About these data: all values are estimated by a machine-learned model of the named method and are neither calculated nor measured. Some random noise has been added.

Question: For the La (fcc)/Ge(111) interface with gallium on a host lattice site (remark: an idealized interface), what is the best-site segregation energy (interface minus semiconductor interior) in estimated r²SCAN? Answer: about -1.29 eV.
Within estimated r²SCAN, the segregation energy per dopant atom for one carbon atom in place of a host Ge atom at the Ge(111) face beneath a layer of Ti2Ga3 (remark: an idealized interface) comes to about -1.07 eV.
The interfacial work of separation for a film of Au(111) on rock salt-type SrO(001) with 7.6 carbon atoms per square nanometre at the interface (remark: not checked against measurements), according to estimated r²SCAN, is 0.1 J m⁻².
The estimated r2SCAN+rVV10 number for the relaxed separation work (lower of the values for leaving the impurity on the film or on the substrate) of the Ga(010)/WSi-terminated W5Si3-type W5Si3(110) stack with 4.0e14 phosphorus atoms per square centimetre between the layers (remark: this method has passed no lab check, and failed one on pairs that react) is about 2.01 J m⁻².
For the segregation energy (dopant energy at the best interface site minus that inside the semiconductor) for the a-B0.9Hf0.1O1.55/Si(100) interface with one zinc atom in an interstitial position (remark: an idealized interface; a learned potential made the glass), the estimated r²SCAN value is about -0.82 eV.
Within the estimated HSE06 approximation, the binding energy (positive if they attract) (between neutral defects) for the (Hᵢ–Pd_{Si}) defect complex in zinc-blende Si₀.₅Ge₀.₅ (chemically ordered alloy) takes the value about 2.0 eV.
Note on the (Ru_Al–Ag_i) defect complex in rhombohedral lanthanum aluminum oxide (R-3c, rhombohedral): binding energy (positive if they attract) (between neutral defects) with estimated HSE06 is about 0.7 eV.
The value we adopt for the estimated r²SCAN relaxed film-substrate work of separation of the Pt(111)/O-terminated delafossite-type PtCoO2(0001) interface after the addition of oxygen at 8.3 atoms per nm² (remark: not checked against measurements) is about 0.1 J m⁻².
In estimated HSE06, the capture energy (drop in energy on adding one neutral interstitial to the neutral cluster) associated with interstitial cobalt held at the N2V complex in germanium is 2.2 eV.
Estimated HSE06 puts the E<sub>bind</sub> for neutral pair from neutral constituents (positive means attraction) for a pair made of tungsten at a substitutional site and manganese in an interstitial position (W<sub>Ge</sub>–Mn<sub>i</sub>) in diamond-cubic germanium (Fd-3m) at 2.2 eV.
Method: estimated HSE06; property: incremental interstitial binding energy; structure: a single molybdenum interstitial attached to a complex of one vacancy and four Te on adjoining lattice sites in germanium (remark: all defects neutral); value: about 1.1 eV.
If estimated r²SCAN is used for V3Ir (relaxed from COD 1523683) on Si(100) with an interstitial zirconium atom at the interface (remark: an idealized interface), the resulting energy of segregation (dopant at the optimal interface site minus dopant in the semiconductor) is -3.75 eV.
Method: estimated r²SCAN; property: dopant segregation energy (best interface site relative to the semiconductor interior, negative if the interface is preferred); structure: the Hf_i defect at the interface of Zr5Pb3 on Si(100) (remark: an idealized interface); value: -2.3 eV.
Estimated r²SCAN | the Lu/Si(110) heterointerface hosting substitutional sulfur (remark: an idealized interface) | energy of segregation (dopant at the optimal interface site minus dopant in the semiconductor) | about -4.31 eV
Estimated binding energy (positive if they attract) (between neutral defects) for N on O's site next to Te on O's site in anatase TiO2 (I41/amd) (estimated HSE06): 0.8 eV.
We report the estimated r²SCAN impurity-modified work of separation for Pt(111) in contact with Ga2O3(100) (β-gallia type) across an interface containing phosphorus impurities at 2.8e14 cm⁻² (remark: not checked against measurements) as about 0.0 J m⁻².
The short answer is that the estimated r²SCAN dopant segregation energy (best interface site relative to the semiconductor interior, negative if the interface is preferred) for niobium at an interstitial site at the buried interface of La5Si3 (relaxed from COD 1531377)-covered Ge(100) (remark: an idealized interface) is -2.4 eV.
Checked the estimated HSE06 pairing energy for neutral defects (positive = bound) for the Ni_{Ge}–N_{i} pair in α-germanium and got 1.6 eV.
